| compound | symmetry | system | method | result |
|---|---|---|---|---|
| P63mc ZnO(0001)A on Fd-3m Si(110) | - | - | ML-r2SCAN+rVV10 with HSE06 band edges | conduction band offset of ZnO with respect to Si -0.50 eV |
| Mg2MnFeO5 | Pnma | - | ML-r2SCAN+U | elastic stiffness constant C13 111 GPa |
| HfNb2Mn | Cmmm | - | ML-r2SCAN | ρ_calc 10.1 g cm⁻³ |
| V3SeCl7 | P3m1 | - | ML-r2SCAN+U+rVV10 | VB1–VB2 splitting in the spin channel of the VBM 0.007 eV |
| Ni3Pd | P6_3/mmc | - | ML-r2SCAN | maximum magnetic moment on an individual atom 0.89 Bohr magnetons |
| Ti4BeZn5Ge2N12 | P-1 | - | ML-r2SCAN | average ħω_LO 79.7 meV |
| SrCuAsF | R3m | - | ML-r2SCAN | mean atomic volume 19.2 A^3/atom |
| Rb2Hg7 | P-3m1 | - | ML-r2SCAN | universal anisotropy index A^U 1.63 |
| In4GeS4 | Pa-3 | arsenic-on-germanium substitution (As_Ge) | ML-r2SCAN, against HSE06's band edges | ionization energy of the deepest defect level, measured from the nearer band edge 0.384 eV |
| K4NaCd3F12 | Im-3m | - | ML-r2SCAN | product of resistivity and mean free path 67 ×10⁻¹⁶ Ω m² |
| TlInAl2Br8 | R-3 | - | ML-r2SCAN+rVV10 | formation energy per atom including spin-orbit coupling -1.13 eV atom⁻¹ |
| Sc4PdIn12 | Im-3m | - | ML-r2SCAN | daylight transmission at 10 nm thickness 18.2 % |